Surrogate-model predictions

| formula | theory | remark | ideal work of separation [J/m^2] |
|---|---|---|---|
| Yb(100)/fcc Co(100) interface | ML-r²SCAN+rVV10 | - | 2.45 |
| NiSi<sub>2</sub>(110)/V<sub>2</sub>B<sub>3</sub>(010) interface | ML-r²SCAN+rVV10 | - | 3.94 |
| Au(111)/La<sub>2</sub>Hf<sub>2</sub>O<sub>7</sub>(110) interface | ML-r²SCAN+rVV10 | this method failed a lab check: work of separation | 0.67 |
| P4/mbm V3B2(201) on Fddd Sc2Te3(001) | ML-r²SCAN+rVV10 | this method failed a lab check: work of separation | 1.79 |
| Fm-3m La(100) on P31c Si3N4(10-10) | ML-r²SCAN+rVV10 | this method failed a lab check: work of separation | 2.96 |
| Fm-3m SrS(100) on P-4m2 InGaAs2(100) [zincblende (110)] | ML-r²SCAN+rVV10 | - | 0.38 |
| NbB<sub>2</sub>(11-20)/Y<sub>5</sub>Si<sub>3</sub>(0001) interface | ML-r²SCAN+rVV10 | - | 2.77 |
| Os(10-10)/RbHoO<sub>2</sub>(10-11) interface | ML-r²SCAN+rVV10 | this method failed a lab check: work of separation | 0.84 |
| FePt(101)/MgPSe<sub>3</sub>(0001) interface | ML-r²SCAN+rVV10 | this method failed a lab check: work of separation | 1.1 |
| Pt(111) coating on Sr-terminated SrZrO<sub>3</sub>(101) (orthorhombic perovskite structure) | ML-r²SCAN+rVV10 | this method failed a lab check: a work of adhesion's change between two substrates | 1.22 |
| Ru(0001)/V<sub>3</sub>Sn(111) interface | ML-r²SCAN+rVV10 | - | 5.01 |
| Nb<sub>3</sub>Sn(110)/cubic ZrO<sub>2</sub>(110) interface | ML-r²SCAN+rVV10 | this method failed a lab check: work of separation | 2.47 |
| K(110) coating on LiGaO<sub>2</sub>(100) (β-NaFeO2 structure) | ML-r²SCAN+rVV10 | this method failed a lab check: a work of adhesion's change between two substrates | 1.14 |
| Fd-3m LaNi2(110) on Fm-3m Cu(110) | ML-r²SCAN+rVV10 | - | 3.59 |
| Pm-3n Nb3Sn(100) on P63/mmc Zr2InN(0001) | ML-r²SCAN+rVV10 | - | 3.6 |
| BaAg<sub>5</sub>(0001)/Na(100) interface | ML-r²SCAN+rVV10 | - | 1.12 |
| HfB<sub>2</sub>(0001)/AlP(110) interface | ML-r²SCAN+rVV10 | this method failed a lab check: work of separation | 3.1 |
| Hf<sub>3</sub>Al<sub>3</sub>C<sub>5</sub>(0001)/Si(111) interface | ML-r²SCAN+rVV10 | this method failed a lab check: work of separation | 3.01 |
| Ta(110)/GdNbO<sub>4</sub>(010) interface | ML-r²SCAN+rVV10 | this method failed a lab check: work of separation | 1.91 |
| LaGaO<sub>3</sub>(001)/MgGeP<sub>2</sub>(110) interface | ML-r²SCAN+rVV10 | - | 1.65 |
| V<sub>3</sub>Sb(110)/TiAl(101) interface | ML-r²SCAN+rVV10 | - | 4.24 |
| TiO<sub>2</sub>(100) [P4<sub>2</sub>/mnm]/AcOBr(001) interface | ML-r²SCAN+rVV10 | - | 0.35 |
| Pt(100)/In<sub>4</sub>Te<sub>3</sub>(010) interface | ML-r²SCAN+rVV10 | this method failed a lab check: work of separation | 2.01 |
| Mg(10-10)/Nb(100) interface | ML-r²SCAN+rVV10 | - | 2.43 |